A fitted model's guesses for known or invented materials:

## ordered Na₀.₂₅Li₂.₇₅P (space group R-3m, no. 166)
ML-r2SCAN+rVV10 results
bulk modulus K: 40.4 GPa

## Gd6Bi4Te2O21 (space group P21/m)
ML-r2SCAN results
bulk modulus K: 119 GPa

## Y₈Ta₂Sb₆S₃ (space group Ama2, no. 40)
ML-r2SCAN results
bulk modulus K: 82 GPa

## AsO₂ (arsenic dioxide) (space group Cmm2, no. 35)
ML-r2SCAN results
bulk modulus K: 42.3 GPa

## NaNdZr₂Pt₂ (space group I4mm, no. 107)
ML-r2SCAN results
bulk modulus K: 71 GPa

## Sr₅N₃ (space group Cmcm, no. 63)
ML-r2SCAN+rVV10 results
bulk modulus K: 46.4 GPa

## Ba4Al4GeTe8 (space group Pc)
ML-r2SCAN results
bulk modulus K: 29.1 GPa

## ScAlAu₆Se₆S₆ (space group P-3m1, no. 164)
ML-r2SCAN results
bulk modulus K: 29.6 GPa

## Gd₂Si₃O₉ (space group P6₃/mcm, no. 193)
ML-r2SCAN results
bulk modulus K: 129 GPa

## Ba₃Ca₂Ga₂Cu₃Ge₆ (space group P4₂/mmc, no. 131)
ML-r2SCAN results
bulk modulus K: 57 GPa

## LaLiSe₃ (space group P2₁, no. 4)
ML-r2SCAN results
bulk modulus K: 41.6 GPa

## MgGeAsS (space group Pca2₁, no. 29)
ML-r2SCAN+rVV10 results
bulk modulus K: 53 GPa

## Sr₃Si₂NiGe₂Au (space group P-1, no. 2)
ML-PBEsol results
bulk modulus K: 61 GPa

## Pu3Mg4Sn4 (space group Immm)
ML-r2SCAN+rVV10 results
bulk modulus K: 56 GPa

## In3FeO6 (space group Ia-3)
ML-r2SCAN+U+rVV10 results
bulk modulus K: 182 GPa

## Y₂Zn₂Cu₅Si₄ (space group Pmma, no. 51)
ML-PBEsol results
bulk modulus K: 124 GPa